{"formula": "Sb₂₂S₇Ge₇₁ glass", "xc": "ML-r2SCAN+D3", "remark": "a learned potential made the glass", "predicted energy gap excluding band tails [eV]": 1.1}
{"formula": "66.7Ga₂O₃–25MgO–8.3TiO₂ glass (mol%)", "xc": "ML-r²SCAN", "remark": "a learned potential made the glass", "predicted Eg (with band tails) [eV]": 3.2}
{"formula": "amorphous Si12Se88", "xc": "ML-r2SCAN+D3", "remark": "a learned potential made the glass", "predicted energy gap excluding band tails [eV]": 1.8}
{"formula": "As₅₇Si₁₂Ga₃₁ glass", "xc": "ML-r2SCAN+D3", "remark": "a learned potential made the glass", "predicted energy gap excluding band tails [eV]": 1.7}
{"formula": "amorphous Mg61Ge27Ga12 oxide", "xc": "ML-HSE", "remark": "a learned potential made the glass", "predicted Eg (with band tails) [eV]": 4.5}
{"formula": "amorphous Si69Al23Y8 oxide", "xc": "ML-HSE", "remark": "a learned potential made the glass", "predicted Eg (with band tails) [eV]": 5.9}
{"formula": "As₃₃Ge₃₀Te₃₇ glass", "xc": "ML-r2SCAN+D3", "remark": "a learned potential made the glass", "predicted energy gap excluding band tails [eV]": 1.0}
{"formula": "46.2Al₂O₃–32.1Y₂O₃–10.4La₂O₃–11.3SiO₂ glass (mol%)", "xc": "ML-HSE", "remark": "a learned potential made the glass", "predicted Eg (with band tails) [eV]": 5.3}